Machine-learning estimates, not calculations

According to ML-HSE06, C on Hf's site next to P on Hf's site in monoclinic HfO2 (space group P21/c) (remark: shallow levels aren't counted) has a (+1/-1) transition level above the valence band of 3.81 eV.
According to ML-estimated HSE06, a defect pair of Na replacing Al and Na replacing Al (Na_Al–Na_Al) in wurtzite AlN has a binding energy E_b ((Na_Al–Na_Al)′′′′ from Na_Al′′ + Na_Al′′, energy released on pairing) of -1.86 eV.